monoclinic CaW2O7 (P2_1/c, monoclinic); ML-DFT-r2SCAN; formation enthalpy: -2.6 eV/atom
Re3Ta/ZrO2 gate stack; ML-DFT-r2SCAN (remark: a learned potential made the glass; this method failed a lab check); effective work function: 4.1 eV
a-B20C80; ML-DFT-r2SCAN (remark: a learned potential made the glass); formation energy: 0.2 eV/atom
Nb2Se on Si(111), with segregated Se; ML-r²SCAN with HSE06 band edges (remark: this method failed a lab check); n-type barrier height: 0.4 eV
tetragonal K2Sc2P2O (I4/mmm, tetragonal), Zr(Sc) center; ML-DD-RSH-CAM (remark: further charges may be stable); (+1/0) thermodynamic transition level above the valence band edge: 1.2 eV
tetragonal Rh3ZnPt4 (I4/mmm, tetragonal); ML-DFT-r2SCAN; plasma energy ħω_p: 4.8 eV
SrBa3Ti4O12 (Pm); ML-DFT-r2SCAN; hole mass: 2.1 m₀
amorphous 54.9MgO·35.2SiO2·9.9Al2O3; an ML model of a learned potential; mass density: 2.7 g/cc
BaYAu (P4/nmm), (112) surface; ML-DFT-r2SCAN; surface formation energy: 0.6 J m⁻²
rhombohedral Y4AuZn2Al (R-3m, rhombohedral); ML-DFT-r2SCAN; estimated E_g: 0.0 eV
monoclinic Ac3NbO6Cl3 (101) surface (P2_1/m, monoclinic); ML-DFT-r2SCAN; surface formation energy: 0.6 J m⁻²
In0.0625Al0.875Ga0.0625As/Si0.3125Ge0.6875 on In0.25Ga0.75As(001); ML-HSE06 + spin-orbit coupling (remark: this method failed a lab check); ΔE_c (Si0.3125Ge0.6875 relative to In0.0625Al0.875Ga0.0625As): -0.3 eV
FeF3 (R-3c), (01-12) surface, from the bulk band edges; ML-DFT-r2SCAN; valence band maximum below the vacuum level: 10.8 eV
In5As3Se3 (Cm); ML-DFT-r2SCAN; modulus of rigidity: 20 GPa
Ti2CuGa (R-3m), (01-15) surface; ML-r²SCAN+rVV10; work function Φ: 4.1 eV
tetragonal TaTc3 (212) surface (P4_2/mmc, tetragonal); ML-DFT-r2SCAN; work function Φ: 4.4 eV
trigonal ScSnSbO6 (P-31c, trigonal); ML-DFT-r2SCAN (remark: without LO-TO splitting); highest-frequency Γ mode without LO–TO splitting: 721 1/cm
Cu (001)/HfGeO4 (112) (scheelite structure) interface; ML-r²SCAN+rVV10 with HSE06 band edges; n-type barrier height: 2.8 eV
cubic cadmium fluoride (Fm-3m, cubic), interstitial F (F(i)) diffusion, ion charge: -1, path: the easiest; ML-r²SCAN on a learned potential's paths; diffusion barrier: 0.4 eV
monolayer BiOI on Ti2CCl2; ML-r²SCAN+rVV10 with HSE06 band edges (remark: this method failed a lab check); n-type barrier height: 0.0 eV
monoclinic lanthanum niobate (C2/c, monoclinic), v(O) center; ML-DD-RSH-CAM (remark: further charges may be stable); acceptor ionization energy (0/−1): 5.6 eV
orthorhombic Ni3SnO5 (Pca2_1, orthorhombic); ML-r²SCAN+U; compression modulus: 183 GPa
Bi3Pt/SiO2 gate stack; ML-DFT-r2SCAN (remark: a learned potential made the glass); unrelaxed W_sep: 0.0 J m⁻²
Fm-3m CaS(100) on R-3m Ge4As2Te7(0001); ML-r²SCAN+rVV10 (remark: this method failed a lab check); separation work: 0.3 J m⁻²
tetragonal MgMnCoSi2 (I-4m2, tetragonal); ML-DFT-r2SCAN; plasma energy ħω_p: 3.5 eV
monoclinic CaSc2O6 (C2/m, monoclinic); ML-r²SCAN+U; formation enthalpy: -2.8 eV/atom
monoclinic Ti2NbC2 (20-1) surface (C2/m, monoclinic); ML-RPBE; DFT-RPBE CO adsorption energy: -2.4 eV
Sn0.6Dy0.4O1.8 in contact with 4H-SiC; ML-r²SCAN with hybrid band edges (remark: a learned potential made the glass; this method failed a lab check; 4f levels left out); conduction band offset (CBO, Sn0.6Dy0.4O1.8 minus 4H-SiC): -1.3 eV
hexagonal Ho2Nb14Si7Mo2C10 (P6_3/mmc, hexagonal); ML-PBEsol + spin-orbit coupling; electron-phonon resistivity at 300 K: 92 μΩ-cm
trigonal Sr3P6O6N8 (P-3, trigonal); ML-DFT-HSE06; estimated E_g: 6.1 eV
monoclinic Na4PbSi2S6 (C2, monoclinic); ML-r²SCAN+D4; modulus of rigidity: 18 GPa
VPt/Ge (001) stack; ML-r²SCAN with HSE06 band edges (remark: this method failed a lab check); n-type barrier height: 0.6 eV